# Estimates from a network trained on simulations (not simulated directly)

[ML-r²SCAN] Y₅Nb₂Te [#140]: spin-orbit-corrected cohesive energy E_coh = 4.66 eV atom⁻¹
[ML-r²SCAN+rVV10] titanium ditelluride [#186]: spin-orbit-corrected cohesive energy E_coh = 3.91 eV atom⁻¹
[ML-r²SCAN+rVV10] BaY₆HfAs₂Rh [#189]: spin-orbit-corrected cohesive energy E_coh = 4.91 eV atom⁻¹
[ML-r²SCAN] BaSrMgAlIn6 [Fmm2]: spin-orbit-corrected cohesive energy E_coh = 2.64 eV atom⁻¹
[ML-r²SCAN] CoInO [#216]: spin-orbit-corrected cohesive energy E_coh = 3.87 eV atom⁻¹
[ML-r²SCAN+rVV10] Ag2CdSnTe4 [I-42m]: spin-orbit-corrected cohesive energy E_coh = 2.71 eV atom⁻¹
[ML-r²SCAN+rVV10] Ni₃In₂Bi₅ [#11]: spin-orbit-corrected cohesive energy E_coh = 2.95 eV atom⁻¹
[ML-r²SCAN+rVV10] Na2KTaS4 [P-42m]: spin-orbit-corrected cohesive energy E_coh = 4.24 eV atom⁻¹
[ML-r²SCAN] CaMg5In2 [Immm]: spin-orbit-corrected cohesive energy E_coh = 2.10 eV atom⁻¹
[ML-r²SCAN] Pt6NbMo [Cmmm]: spin-orbit-corrected cohesive energy E_coh = 5.83 eV atom⁻¹
[ML-r²SCAN] Sc₂Cu₃Pt₈Au [#12]: spin-orbit-corrected cohesive energy E_coh = 5.18 eV atom⁻¹
[ML-r²SCAN] NbPt12Ga3 [P4/mmm]: spin-orbit-corrected cohesive energy E_coh = 5.31 eV atom⁻¹
[ML-r²SCAN] Hf3ZrSi2 [Fmm2]: spin-orbit-corrected cohesive energy E_coh = 6.32 eV atom⁻¹
[ML-r²SCAN] BaSn4K [Immm]: spin-orbit-corrected cohesive energy E_coh = 2.87 eV atom⁻¹
[ML-r²SCAN] NiCrAl [#189]: spin-orbit-corrected cohesive energy E_coh = 4.10 eV atom⁻¹
[ML-r²SCAN] ordered SrMg₁.₅Zn₀.₅Sn₂ [#115]: spin-orbit-corrected cohesive energy E_coh = 2.70 eV atom⁻¹
[ML-r²SCAN+rVV10] Ca₂SrSn₂Sb₄ [#12]: spin-orbit-corrected cohesive energy E_coh = 3.31 eV atom⁻¹
[ML-r²SCAN] AuNiIrGa₂ [#119]: spin-orbit-corrected cohesive energy E_coh = 4.28 eV atom⁻¹
[ML-r²SCAN+rVV10] In4SnSe7 [Pmn21]: spin-orbit-corrected cohesive energy E_coh = 3.18 eV atom⁻¹
[ML-r²SCAN] CaPdIr [#74]: spin-orbit-corrected cohesive energy E_coh = 4.80 eV atom⁻¹
[ML-r²SCAN] Mg4Pt2As3 [C2/m]: spin-orbit-corrected cohesive energy E_coh = 3.48 eV atom⁻¹
[ML-r²SCAN+rVV10] TiSbS₄ [#10]: spin-orbit-corrected cohesive energy E_coh = 4.17 eV atom⁻¹
[ML-r²SCAN] ScIn₂F₇ [#8]: spin-orbit-corrected cohesive energy E_coh = 4.58 eV atom⁻¹
[ML-r²SCAN+rVV10] Sc₆GeSb₂Te₃ [#12]: spin-orbit-corrected cohesive energy E_coh = 4.69 eV atom⁻¹
[ML-r²SCAN+rVV10] C₅H₇Br₂ClN₂O [#14]: spin-orbit-corrected cohesive energy E_coh = 4.25 eV atom⁻¹
[ML-r²SCAN] Si4FeNi [I422]: spin-orbit-corrected cohesive energy E_coh = 4.76 eV atom⁻¹
[ML-r²SCAN] Y₂Au₂Sn [#15]: spin-orbit-corrected cohesive energy E_coh = 4.58 eV atom⁻¹
[ML-r²SCAN] Bi2MgO4 [P42/mbc]: spin-orbit-corrected cohesive energy E_coh = 4.06 eV atom⁻¹
[ML-r²SCAN] SiNbSe₂ [#187]: spin-orbit-corrected cohesive energy E_coh = 4.60 eV atom⁻¹
[ML-r²SCAN] Mg₂Co₄Pt₂B [#139]: spin-orbit-corrected cohesive energy E_coh = 4.52 eV atom⁻¹
[ML-r²SCAN] ScSrH₅ [#63]: spin-orbit-corrected cohesive energy E_coh = 3.10 eV atom⁻¹
[ML-r²SCAN] B₂BrF₅ [#71]: spin-orbit-corrected cohesive energy E_coh = 4.87 eV atom⁻¹